# Approximate values from a learned model for possibly hypothetical materials (not simulated directly)

Within ML-DFT-r2SCAN, Br in Ag at 850 K is found to have a ΔG<sub>seg</sub> (bulk → GB) of -0.49 eV. Within ML-DFT-r2SCAN, Cl in Al at 900 K is found to have a ΔG<sub>seg</sub> (bulk → GB) of -1.38 eV. Within ML-DFT-r2SCAN, Bi solute in hcp Co at 900 K is found to have a ΔG<sub>seg</sub> (bulk → GB) of -0.94 eV. As-doped Cu at 650 K was studied in ML-DFT-r2SCAN, where its ΔG<sub>seg</sub> (bulk → GB) equals -0.60 eV. Within ML-DFT-r2SCAN, Ge-doped Pd at 700 K is found to have a ΔG<sub>seg</sub> (bulk → GB) of -0.59 eV. Within ML-DFT-r2SCAN, Nb in Ti at 550 K is found to have a ΔG<sub>seg</sub> (bulk → GB) of -0.26 eV. N-doped Al at 900 K was studied in ML-DFT-r2SCAN, where its ΔG<sub>seg</sub> (bulk → GB) equals -0.31 eV. Pt in Al at 900 K was studied in ML-DFT-r2SCAN, where its ΔG<sub>seg</sub> (bulk → GB) equals -0.55 eV.